Within ML-r²SCAN, B$_2$Ni$_2$Ru$_5$Sc$_2$Zn in #8 is found to have an estimated band gap of 0.00 eV.